Machine-learning estimates, not calculations

## cubic YPt3(111) deposited on face-centered cubic Pd(100)
surrogate r2SCAN+rVV10 results
separation work: 3.5 J/m2

## Pm-3m SrHg(111) on P6/mmm AlB2(0001)
surrogate r2SCAN+rVV10 results
separation work: 2 J/m2

## cubic Yb(110) deposited on tetragonal MoO2(001)
surrogate r2SCAN+rVV10 results
separation work: 2.1 J/m2

## face-centered cubic Pt(111) deposited on orthorhombic TlF(100)
surrogate r2SCAN+rVV10 results
remark: this method failed a lab check: work of separation
separation work: 1 J/m2

## Pm-3m FeNi3(111) on Pmmn Cu3Al(100)
surrogate r2SCAN+rVV10 results
separation work: 4.3 J/m2

## R-3m GaGeTe(0001) on P4/mbm RbAlF4(001)
surrogate r2SCAN+rVV10 results
separation work: 0.1 J/m2

## cubic RhSi(110) deposited on double perovskite Ca3WO6(10-1)
surrogate r2SCAN+rVV10 results
remark: this method failed a lab check: work of separation
separation work: 1.5 J/m2

## orthorhombic SrSn(001) deposited on trigonal MgAl2C2(10-11)
surrogate r2SCAN+rVV10 results
remark: this method failed a lab check: work of separation
separation work: 1 J/m2

## orthorhombic Cu2GeTe3(101) deposited on rhombohedral RbHoSe2(0001)
surrogate r2SCAN+rVV10 results
remark: this method failed a lab check: work of separation
separation work: 0.3 J/m2

## face-centered cubic Pt(100) deposited on cubic TiIr3(110)
surrogate r2SCAN+rVV10 results
separation work: 5.6 J/m2

## In(101) on a Ta2B(101) (CuAl2 structure) substrate
surrogate r2SCAN+rVV10 results
remark: this method has passed no lab check, and failed one on pairs that react
ideal work of separation (W_sep): 2.8 J/m2

## cubic RuAl(100) deposited on cubic V3Sb(100)
surrogate r2SCAN+rVV10 results
separation work: 5.6 J/m2

## I41/a CaZnF4(112) on R-3m RbLaS2(0001)
surrogate r2SCAN+rVV10 results
separation work: 0.3 J/m2

## tetragonal TiAl3(101) deposited on trirutile-type Bi2MgO6(100)
surrogate r2SCAN+rVV10 results
remark: this method failed a lab check: work of separation
separation work: 5.6 J/m2

## Pnma IrSi(011) on Pnma IrGe(011)
surrogate r2SCAN+rVV10 results
separation work: 3.8 J/m2

## TaN(10-10) (P-62m) deposited on orthorhombic Sr3P4(110)
surrogate r2SCAN+rVV10 results
remark: this method failed a lab check: work of separation
separation work: 2.7 J/m2

## I4/mmm In(101) on C2/c Ta2O5(100)
surrogate r2SCAN+rVV10 results
remark: this method failed a lab check: work of separation
separation work: 0.6 J/m2

## monoclinic CoGe(100) deposited on hexagonal NbB2(11-20)
surrogate r2SCAN+rVV10 results
separation work: 3.4 J/m2

## cubic Sr3SnO(100) deposited on cubic RuAl(100)
surrogate r2SCAN+rVV10 results
separation work: 2.9 J/m2

## CsCl-type YAg(111) deposited on face-centered cubic Pt(100)
surrogate r2SCAN+rVV10 results
separation work: 4.4 J/m2

## cubic ZrIr3(100) deposited on tetragonal HgCdTe2(001) [zincblende (100)]
surrogate r2SCAN+rVV10 results
remark: this method failed a lab check: work of separation
separation work: 2.5 J/m2

## cubic TaC(100) deposited on tetragonal NbAs(001)
surrogate r2SCAN+rVV10 results
separation work: 3.2 J/m2

## Pm-3m NdHg(111) on P63/mmc V2GaC(0001)
surrogate r2SCAN+rVV10 results
separation work: 3.1 J/m2

## orthorhombic CaBr2(010) deposited on orthorhombic Ba2PdF6(100)
surrogate r2SCAN+rVV10 results
separation work: 0.8 J/m2

## hexagonal La(0001) deposited on body-centered tetragonal Pa(101)
surrogate r2SCAN+rVV10 results
separation work: 2.5 J/m2

## orthorhombic Ir3Si4(100) deposited on hexagonal CuScO2(11-20)
surrogate r2SCAN+rVV10 results
remark: this method failed a lab check: work of separation
separation work: 2.1 J/m2

## Fm-3m Pt(111) on P-6m2 LiPd(10-11)
surrogate r2SCAN+rVV10 results
separation work: 3.5 J/m2

## face-centered cubic Al(110) deposited on orthorhombic AgCuS(001)
surrogate r2SCAN+rVV10 results
remark: this method failed a lab check: work of separation
separation work: 1.9 J/m2

## cubic Ir3Ge7(100) deposited on body-centered cubic Nb(110)
surrogate r2SCAN+rVV10 results
separation work: 3.5 J/m2

## cubic LaSb(100) deposited on orthorhombic MgSiN2(100)
surrogate r2SCAN+rVV10 results
remark: this method failed a lab check: work of separation
separation work: 1.1 J/m2

## tetragonal Hf5Te4(110) deposited on cubic Si(100)
surrogate r2SCAN+rVV10 results
remark: this method failed a lab check: work of separation
separation work: 1.5 J/m2

## cubic YH2(111) deposited on α-GaGeTe(0001)
surrogate r2SCAN+rVV10 results
remark: this method failed a lab check: work of separation
separation work: 0.5 J/m2